Machine-learning estimates, not calculations

At the ML-predicted r²SCAN+rVV10 level, the PrHg (111)/PbF₂ (111) interface (remark: this method failed a lab check: work of separation) shows a work of separation of 1.85 J/m².
According to ML-predicted r²SCAN+rVV10, the tetragonal YSi₂ (101)/Sm (0001) interface has a work of separation of 2.48 J/m².
According to ML-predicted r²SCAN+rVV10, the Y₃GaO₆ (110)/ZrS₃ (001) interface has a work of separation of 0.49 J/m².
According to ML-predicted r²SCAN+rVV10, the BaSnO₃ (110)/Ba₂MgWO₆ (110) interface has a work of separation of 1.21 J/m².